Estimates for ideal, clean interfaces

cubic LaMg(110)/cubic MgAl<sub>2</sub>O<sub>4</sub>(110) junction / ML-estimated r2SCAN+rVV10 (remark: this method failed a lab check: work of separation) / ideal work of separation: 1.66 J m⁻²
C15 MgCu<sub>2</sub>(111)/cubic YH<sub>2</sub>(111) junction / ML-estimated r2SCAN+rVV10 / ideal work of separation: 1.98 J m⁻²
tetragonal Ti<sub>5</sub>Se<sub>4</sub>(100)/tetragonal AlGaAs<sub>2</sub>(112) [zincblende (110)] junction / ML-estimated r2SCAN+rVV10 (remark: this method failed a lab check: work of separation) / ideal work of separation: 0.39 J m⁻²
Cd(0001) on rock salt-structured TaN(001) / ML-estimated r2SCAN+rVV10 (remark: this method has passed no lab check, and failed one on pairs that react) / ideal work of separation: 1.23 J m⁻²
P63/mmc Ta3AlC2(0001) on Cmcm YGe3(010) / ML-estimated r2SCAN+rVV10 / ideal work of separation: 4.48 J m⁻²
rhombohedral PdCoO<sub>2</sub>(0001)/tetragonal Tb<sub>2</sub>O<sub>2</sub>Te(103) junction / ML-estimated r2SCAN+rVV10 (remark: this method failed a lab check: work of separation) / ideal work of separation: 2.77 J m⁻²
orthorhombic perovskite NaMgF<sub>3</sub>(101)/hexagonal MgTe(11-20) junction / ML-estimated r2SCAN+rVV10 / ideal work of separation: 0.69 J m⁻²
I4/mmm ZrAl3(101) on I4/mmm HfH2(101) / ML-estimated r2SCAN+rVV10 / ideal work of separation: 2.3 J m⁻²
cubic KTaO<sub>3</sub>(110)/orthorhombic LaScO<sub>3</sub>(100) junction / ML-estimated r2SCAN+rVV10 / ideal work of separation: 2.87 J m⁻²
orthorhombic Ag<sub>2</sub>GeS<sub>3</sub>(100)/rhombohedral TlErS<sub>2</sub>(0001) junction / ML-estimated r2SCAN+rVV10 / ideal work of separation: 0.24 J m⁻²
P63/mmc PtSn(10-10) on Pm-3m ScAl3(100) / ML-estimated r2SCAN+rVV10 / ideal work of separation: 1.82 J m⁻²
cubic YbHg(110)/orthorhombic Co<sub>2</sub>Si(100) junction / ML-estimated r2SCAN+rVV10 / ideal work of separation: 3 J m⁻²
cubic SrZrO<sub>3</sub>(100)/HfO<sub>2</sub>(010) (Pbca) junction / ML-estimated r2SCAN+rVV10 / ideal work of separation: 1.94 J m⁻²
hexagonal Ta<sub>4</sub>AlC<sub>3</sub>(0001)/tetragonal W<sub>5</sub>Si<sub>3</sub>(101) junction / ML-estimated r2SCAN+rVV10 / ideal work of separation: 4.77 J m⁻²
Al(111) on Ta<sub>2</sub>C(01−11) / ML-estimated r2SCAN+rVV10 (remark: this method has passed no lab check, and failed one on pairs that react) / ideal work of separation: 3.03 J m⁻²
P213 PtAl(100) on Pm-3m TmAu(100) / ML-estimated r2SCAN+rVV10 / ideal work of separation: 3.43 J m⁻²